Estimates, from a fitted model

Columns: ML-estimated Young's modulus [GPa]; ML-estimated energy of formation [eV/atom]; ML-estimated bulk modulus K [GPa]; ML-estimated thermal conductivity [W/(m K)]
Fe2.6Ge1.4N0.86: 175 -0.15 170 5.7
SrZnSi: 92 -0.45 54 4.41
Er2Lu2O21Si6Y2: 177 -3.56 160 4.06
BaSi6SbOsW10: 265 -0.19 210 5.9
HfGeS4: 61 -1.09 44 2.11
hexagonal Si0.97Ge0.03C1.017B0.015 (P63mc): 410 -0.32 210 123
As2Fe17: 179 -0.05 140 11.2
Ta0.64Mn2.36: 235 -0.11 160 10.1
Co0.89Bi0.11: 175 0.07 150 19.7
Mn3NiSn2N5: 196 -0.25 140 7.0
Sc3SnN: 196 -1.30 110 18.0
Nb0.513Ta0.027Fe0.37Al0.09: 227 -0.16 200 9.4
Sr4Hf4ZrN: 50 -0.28 41 6.2
Ti6O5: 254 -2.63 200 6.5
Zr4AlN3: 272 -1.58 200 10.5
VCoSn: 177 -0.21 140 11.2
TaGaSe2: 69 -0.78 52 8.1
iron monocarbide: 299 0.08 230 26.4
MgCo2.5Pt0.5C0.907: 197 -0.15 190 10.7
ErSn0.87Ge1.13: 107 -0.65 75 19.0
HfNMoTiSiC5: 326 -0.46 210 10.9
Ba2ZrRuO6: 222 -2.85 170 4.42
Hf0.9Ta0.1B (Pnma): 391 -0.87 210 36.0
orthorhombic Sc2AlB2 (Cmmm): 234 -0.77 120 33.0
In0.12Ir0.88: 423 -0.03 300 61
hexagonal Ta0.297Mo0.033Fe0.45Al0.22 (P63/mmc): 280 -0.28 200 9.2
Co0.9Mn0.1: 212 -0.04 160 64
RbYF4: 58 -3.99 48 2.52
Fe2P3H27O8: 29.4 -0.68 20 1.67
Cu2Ga0.11Ge0.89Se3: 56 -0.32 48 1.57
V2AlC0.8N0.2: 280 -0.54 170 29.0
Zn3Ga: 96 -0.06 73 74